Estimated by a model fitted to DFT

## tetragonal Ag$_{4}$SiO$_{4}$ (110) with a monoclinic Te$_{2}$O$_{5}$ (001) overlayer
surrogate r2SCAN+rVV10 results
interface separation energy: 0.84 J m⁻²

## β-PbF$_{2}$ (110) with a cubic RhSi (110) overlayer
surrogate r2SCAN+rVV10 results
remark: this method failed a lab check: work of separation
interface separation energy: 0.58 J m⁻²

## CsCl-type YbPd (111) with an orthorhombic CaAg (010) overlayer
surrogate r2SCAN+rVV10 results
interface separation energy: 2.06 J m⁻²

## rhombohedral LaCuO$_{3}$ (10$\bar{1}$4) with a cubic Co$_{2}$MnGa (110) overlayer
surrogate r2SCAN+rVV10 results
interface separation energy: 3.42 J m⁻²

## rhombohedral CaCO$_{3}$ (0001) with an orthorhombic Si$_{2}$N$_{2}$O (010) overlayer
surrogate r2SCAN+rVV10 results
interface separation energy: 1.65 J m⁻²

## anti-ThCr2Si2-type La$_{2}$BiO$_{2}$ (103) with a tetragonal Zr$_{5}$Te$_{4}$ (110) overlayer
surrogate r2SCAN+rVV10 results
interface separation energy: 0.99 J m⁻²

## hexagonal Ti$_{2}$AlC (0001) with a cubic PtSn$_{2}$ (111) overlayer
surrogate r2SCAN+rVV10 results
interface separation energy: 2.91 J m⁻²

## trigonal CaMg$_{2}$As$_{2}$ (10$\bar{1}$1) with a hexagonal SrAgP (10$\bar{1}$0) overlayer
surrogate r2SCAN+rVV10 results
interface separation energy: 0.88 J m⁻²

## hexagonal Zr (10$\bar{1}$1) with a cubic ZrN (100) overlayer
surrogate r2SCAN+rVV10 results
interface separation energy: 3.11 J m⁻²

## P42/mnm Ti2N(110) on P212121 BaSiO3(001)
surrogate r2SCAN+rVV10 results
remark: this method failed a lab check: work of separation
interface separation energy: 1.15 J m⁻²

## cubic ScAl$_{3}$ (100) with a fcc Pt (111) overlayer
surrogate r2SCAN+rVV10 results
interface separation energy: 5.13 J m⁻²

## cubic YZn (100) with a C15 YNi$_{2}$ (111) overlayer
surrogate r2SCAN+rVV10 results
interface separation energy: 3.2 J m⁻²

## rhombohedral Bi (0001) with an anti-ThCr2Si2-type La$_{2}$BiO$_{2}$ (103) overlayer
surrogate r2SCAN+rVV10 results
interface separation energy: 0.55 J m⁻²

## P4132 Nb3Al2C(100) on Fd-3m TiW(100) [bcc (100)]
surrogate r2SCAN+rVV10 results
interface separation energy: 5.19 J m⁻²

## cubic NbC (100) with a cubic NdSe (100) overlayer
surrogate r2SCAN+rVV10 results
interface separation energy: 1.34 J m⁻²

## half-Heusler DyNiSb (100) with a tetragonal NbPd$_{3}$ (001) overlayer
surrogate r2SCAN+rVV10 results
remark: this method failed a lab check: work of separation
interface separation energy: 3.23 J m⁻²

## ferroelectric orthorhombic ZrO$_{2}$ (110) with a cubic Nb$_{3}$Sn (110) overlayer
surrogate r2SCAN+rVV10 results
remark: this method failed a lab check: work of separation
interface separation energy: 2.51 J m⁻²

## monoclinic ZrO$_{2}$ (110) with a hexagonal NbAu$_{2}$ (10$\bar{1}$0) overlayer
surrogate r2SCAN+rVV10 results
remark: this method failed a lab check: work of separation
interface separation energy: 2.61 J m⁻²

## P42/mnm MoO2(001) on R-3c Fe2O3(10-11)
surrogate r2SCAN+rVV10 results
remark: this method failed a lab check: work of separation
interface separation energy: 2.12 J m⁻²

## rhombohedral RbTmO$_{2}$ (10$\bar{1}$4) with a rhombohedral RbErS$_{2}$ (10$\bar{1}$4) overlayer
surrogate r2SCAN+rVV10 results
interface separation energy: 0.7 J m⁻²

## Fm-3m YH2(111) on Pm-3n Nb3Pt(111)
surrogate r2SCAN+rVV10 results
interface separation energy: 2.71 J m⁻²

## rock-salt MgO (100) with an orthorhombic KAuO$_{2}$ (010) overlayer
surrogate r2SCAN+rVV10 results
interface separation energy: 0.22 J m⁻²

## tetragonal InBi (001) with a fcc Rh (111) overlayer
surrogate r2SCAN+rVV10 results
interface separation energy: 2.33 J m⁻²

## Pm-3m ZrRh3(110) on F-43m GaAs(100)
surrogate r2SCAN+rVV10 results
remark: this method failed a lab check: work of separation
interface separation energy: 3.34 J m⁻²

## cubic GaP (110) with a tetragonal CaO$_{2}$ (001) overlayer
surrogate r2SCAN+rVV10 results
interface separation energy: 1.75 J m⁻²

## cubic LaMg (110) with an orthorhombic Ni$_{2}$Ge (101) overlayer
surrogate r2SCAN+rVV10 results
interface separation energy: 2.97 J m⁻²

## trigonal InSiTe$_{3}$ (0001) with a rhombohedral RbHoS$_{2}$ (0001) overlayer
surrogate r2SCAN+rVV10 results
interface separation energy: 0.27 J m⁻²

## N-terminated Ti$_{3}$AlN (111)/Zn (0001) interface
surrogate r2SCAN+rVV10 results
remark: this method has passed no lab check, and failed one on pairs that react
work of interfacial separation per unit area: 1.69 J m⁻²

## tetragonal NbPd$_{3}$ (101) with an orthorhombic PdGe (111) overlayer
surrogate r2SCAN+rVV10 results
interface separation energy: 3.59 J m⁻²

## trigonal CaMg$_{2}$N$_{2}$ (10$\bar{1}$1) with an orthorhombic Pd$_{7}$Se$_{4}$ (010) overlayer
surrogate r2SCAN+rVV10 results
remark: this method failed a lab check: work of separation
interface separation energy: 1.55 J m⁻²

## cubic GeTe (100) with a cubic TmAu (110) overlayer
surrogate r2SCAN+rVV10 results
remark: this method failed a lab check: work of separation
interface separation energy: 1.69 J m⁻²

## Ti-terminated Ti$_{3}$SiC$_{2}$ (0001)/Na (110) interface
surrogate r2SCAN+rVV10 results
remark: this method has passed no lab check, and failed one on pairs that react
work of interfacial separation per unit area: 1.29 J m⁻²